ScCa2 (I4/mmm, tetragonal) by ML-r2SCAN => vibrational free energy at 200 K -5.6 meV per atom
HfSnS4 (P2/m, monoclinic), T = 300 K by ML-r2SCAN+rVV10 => percent of heat-carrying phonon scattering due to four-phonon processes 9.9
Hf2TaTiGe2 (Immm, orthorhombic) by ML-r2SCAN => imaginary part of the interband dielectric function at 0.75 eV 34.5
C36H24Y6O8S4Zn2 (P-1, triclinic) by ML-r2SCAN with spin–orbit coupling => band gap E_g including spin-orbit coupling (r2SCAN) 2.31 eV